compound; symmetry; theory; formation enthalpy [eV per atom]
CuIrTe4; P21/c; ML-r2SCAN; -0.20
CTbTh; R3m; ML-r2SCAN; -0.34
CdHgO14Ta3Tl3; C2/c; ML-r2SCAN; -1.91
Ag3C20Eu2GeSr4; Pmm2; ML-r2SCAN; -0.12
Ir4Ni14Sc3Zn; I4/mmm; ML-r2SCAN; -0.29
GeNi16O48Ti15; R3; ML-HSE06; -2.42
Ba2CsHf2In5S15; C2/m; ML-r2SCAN+rVV10; -1.32
Pa3Mn3Si2Se13; Cmcm; ML-r2SCAN+rVV10; -1.09
Tl2Mn(TeO4)2·6H2O; P21/c; ML-r2SCAN+U+rVV10; -1.16
Al6Fe5Si2; Imm2; ML-r2SCAN; -0.21
Ge3Ir2Mo3; I4cm; ML-r2SCAN; -0.12
AlMg2RuSr; P4/mmm; ML-r2SCAN; -0.18
AlCd2NaSe4; I-42m; ML-r2SCAN+rVV10; -0.94
AsMnNi24Sb3Tl3; P4/mmm; ML-r2SCAN; -0.03
CuGaSTe; I212121; ML-r2SCANh; -0.51
Ca2CuNi2; Immm; ML-r2SCAN+rVV10; -0.10
ReSb3Tb5; P63/mcm; ML-r2SCAN+rVV10; -0.88
Br14K8SnSr; P21/c; ML-r2SCAN; -1.77
Al5Pd6Ru2Sc4; Pmma; ML-SCAN; -0.92
F2PtSe; P4/mbm; ML-r2SCAN+U+rVV10; -1.05
Ca6HfZr2Cu3; P6/mmm; ML-r2SCAN; 0.07
Cr2O6Ti; Fd-3m; ML-r2SCAN+U; -2.37
Mg10Mn2Ta2Ti3Zr3; P-6m2; ML-r2SCAN; 0.06
CaGeKS3; C2/m; ML-HSE06; -1.32
Ni7P2SiSn2; I4/mmm; ML-r2SCAN; -0.37
GeLa4PS2; P2/m; ML-r2SCAN+rVV10; -1.98
Al5PdPtRh8Sr; P4/mmm; ML-r2SCAN; -0.75
In2Ni2Se5; P-3m1; ML-r2SCAN+rVV10; -0.48
Bi4In2Te; I4mm; ML-r2SCAN+rVV10; -0.02
Au3GaHfTi2Zn6; Pmmm; ML-r2SCAN; -0.32
SrHf5Sc6Ag; P-4; ML-r2SCAN; 0.07
CuNbSi; P4/nmm; ML-LDA; -0.54